Output of a DFT surrogate for real and hypothetical materials.

a-Si₀.₉₅Zr₀.₀₅O₀.₆N₀.₉₃
functional: ML-r2SCAN+rVV10
remark: a learned potential made the glass
average coordination number of the cations: 4.09

tetragonal cadmium beryllium selenide CdBe₃Se₄ (#121)
functional: ML-DFT-r2SCAN
constant-volume specific heat (Cv, 298 K): 0.371 kJ/(kg K)

tetragonal F₆Hg₂P (#116)
functional: ML-r2SCAN+rVV10
CIELAB lightness L*: 56.1

orthorhombic ClNiSe (#59)
functional: ML-r2SCAN+rVV10
Fermi velocity v_F (rms): 3.89 ×10⁵ m/s